Formula & Theory & Remark & Result \\
\hline
iron-lanthanum-zirconium metallic glass (60 at.% Fe, 26 at.% La and 14 at.% Zr) & ML-r2SCAN & a learned potential made the glass & mass density ρm 6.85 g cm⁻³ \\
a-Ta11.6Zr8.7Ti7.4Y4.5O67.8 & ML-r2SCAN+rVV10 & a learned potential made the glass & elastic modulus 114 GPa \\